# Approximate values from a learned model for materials that may not exist (not simulated directly)

Ti(IO3)2F2 in Pna21 by ML-HSE → estimated band gap 4.40 eV
NiCdV4O12 in P21/c by ML-r²SCAN+U → hole effective mass m_p* 7.4 m_e
amorphous silicon barium zinc oxide (Ba/(Si+Ba+Zn) = 0.26, Zn/(Si+Ba+Zn) = 0.09) by ML-r²SCAN (remark: a learned potential made the glass) → static dielectric constant 7.8
molybdenum iron germanide (MoFe2Ge3) in Pmc2_1, no. 26, (110) surface by ML-r²SCAN → H adsorption energy (r2SCAN) -0.43 eV
Ag2CaSiTe4 in I222, no. 23 by ML-HSE → estimated band gap 0.31 eV
CaMg30VO32 in P4/mmm, at 300 K by ML-r²SCAN+U+rVV10 → isotopically pure lattice thermal conductivity 36 W m-1 K-1
Im-3m Ta(110)/P-3m1 CaI2(0001) by ML-r²SCAN+rVV10 with HSE06 band edges (remark: this method failed a lab check) → electron Schottky barrier 1.08 eV
Sb(01-12)/1L PtTe2 by ML-r²SCAN+rVV10 → unrelaxed work of separation W_sep 0.41 J m⁻²
amorphous Bi50Al40Hf10 oxide by ML-r²SCAN+rVV10 (remark: a learned potential made the glass) → density ρ 7.06 g/cm^3
Ag3Sn on Si(111), with segregated As by ML-r²SCAN → interface energy per unit area 0.53 J m⁻²
BaCaO5PtZn in Cc, no. 9 by ML-r²SCAN → ε_∞ (r2SCAN) 5.12
Cu2RhO5 in C2/c, (100) surface by ML-r²SCAN → E_vac − E_F 6.31 eV
Ag4LiReO6 in C2/m by ML-r²SCAN → E_form -0.99 eV per atom
MgCdZn2S4 in I-42m by ML-r²SCAN+rVV10 → orientation-averaged linear expansion coefficient α(300 K) 5.7 ×10⁻⁶ K⁻¹
cesium scandium bromide (CsScBr4) in Pnma, no. 62, (001) surface, from the bulk band edges by ML-HSE → E_vac − E_VBM 7.73 eV
a-Se-Ge-Si-Te (25 at.% Ge, 6 at.% Si and 4 at.% Te, balance Se) by ML-HSE (remark: a learned potential made the glass) → estimated energy gap excluding band tails 2.24 eV
N5Si5Zr in C2/m, no. 12, (20-1) surface by ML-r²SCAN → surface energy γ 1.14 J m⁻²
AcPt4Hg in F-43m by ML-r²SCAN → intraband plasma frequency 4.05 eV
tantalum iridium rhodium oxide (Ta3IrRh2O12) in P4/m, no. 83, W substitutional on Ta (W_{Ta}) by ML-r²SCAN with HSE06 band edges (remark: further charges may be stable) → E(0/−1) - E_VBM 2.05 eV
Ti3C2Cl2/1L SnO by ML-r²SCAN+rVV10 with HSE06 band edges (remark: this method failed a lab check) → electron Schottky barrier 2.50 eV
Hf2Mg3V3Ag12 in Fmm2 by ML-r²SCAN → B_0 100 GPa
Sc5Si3 contact on Si(110), with Pd segregated at the interface by ML-r²SCAN with HSE06 band edges (remark: this method failed a lab check) → electron Schottky barrier 0.36 eV
Ba4Pd3Zn in Pmm2 by ML-r²SCAN → intraband plasma energy at the r2SCAN level 2.72 eV
iron manganese oxide (Fe2Mn3O10) in Pmn2_1, no. 31 by ML-r²SCAN+U, with HSE06's ε∞ → total (electronic + ionic) dielectric constant 22.6